ML-r2SCAN+U and HSE06 gives weberite-type Na₂NiAlF₇ a strongest infrared line of 585 cm-1.